Throughout this document, values are a machine-learned model's estimates of what the named functional would produce, not calculations or measurements. Some random noise has been added.

The ML-predicted HSE06 number for the stepwise interstitial binding energy of an extra C atom between lattice sites held at the vacancy-dopant cluster AsV in germanium (remark: all defects neutral) is 3.8 eV.
With ML-predicted HSE06, the defect-defect binding energy for the first-neighbour pair formed by Bi at a site normally held by Te and an added H atom on top of the layer in monolayer MoTe2 (remark: all defects neutral) is 1.50 eV.
Going by ML-predicted r2SCAN, the work of separation after relaxation for a film of TiN(001) on TiB(210) (FeB structure) with 2.6 atoms of Cl per square nanometre at the interface (remark: not checked against measurements) should be 0.03 J/m².
For a system consisting of the amorphous Al2Mg2O5/Si(001) interface with one Te atom in place of a host Si atom (remark: an idealized interface; a learned potential made the glass), the ML-predicted r2SCAN minimum segregation energy (interface minus semiconductor interior, at the most favourable site) is -0.78 eV.
